Estimates, from a fitted model

For each compound: ML-estimated Debye temperature [K]; ML-estimated room-temperature thermal conductivity [W/(m K)]; ML-estimated bulk modulus B [GPa]
Gd₂NiTi, 210 7.2 56
Ce₀.₂La₀.₈Cl₃, 230 0.95 38
Ce0.01Nd3.99Mn1.55Ag1.25Ge4, 280 1.63 80
Ag0.78Cd0.22, 190 210 90
MgCrCuSe₃, 250 1.08 65
Cr6SiIr6, 380 6.8 270
Zr₄Si₃Se, 450 14.4 130
Ti₀.₉₆Hf₀.₀₄, 380 18.4 100
ScTaCo₂N₂, 520 7.9 260
Ba₀.₈₉Ir₄Sm₀.₇P₁₁.₃, 400 4.90 160
RuPb, 210 10.4 110
CoGa₄B₂O₁₀, 600 4.36 190
TaSe₁.₇S₀.₃, 200 4.73 49
Zr₅P₂.₈₉Ru₀.₁₁, 370 5.6 140
RbDyIn₂Se₅, 170 0.74 25
SnH₆C₂SeOF₂, 210 0.92 13